Estimated by a model fitted to DFT

With ML-predicted HSE06, we obtain for the Mn_Ge-Nb_Ge complex in quartz-type GeO2 a binding energy for E_F pinned at mid-gap of 0.31 eV. Calculations on the Pd_Si substitutional defect with one Sn atom in place of a host Si atom as its nearest neighbour in diamond cubic Si in Fd-3m with ML-estimated HSE06 yield a E_B (neutral) of 0.24 eV. With ML-predicted HSE06, we obtain for Lu on Ce's site next to P on Ce's site in ceria (CeO2) in Fm-3m a binding energy of the +1 complex of 0.64 eV. Calculations on I on Te's site next to a vacancy of Te in zinc-blende CdTe in F-43m with surrogate HSE06 yield a pair binding energy at total charge +1 of 0.25 eV. Calculations on a calcium atom occupying an indium site next to tungsten in place of one indium atom in bixbyite In2O3 with estimated HSE06 yield a binding energy (positive if they attract) (between neutral defects) of 3.34 eV. Calculations on a complex of Mo replacing a Si atom and a Na atom at an interstitial site in zircon, ZrSiO4 with estimated HSE06 yield a complex binding energy, Mo_Si(+2) + Na_i(+1) → Mo_Si–Na_i(+3) of -0.49 eV. With ML-HSE06, we obtain for S at a site normally held by P adjacent to one Ni atom in an interstitial position in cubic GaP a neutral complex dissociation energy of 0.07 eV. Calculations on Fe on Al's site next to interstitial H in corundum (Al2O3) with surrogate HSE06 yield a binding energy with the Fermi level at the conduction band's bottom of -0.2 eV.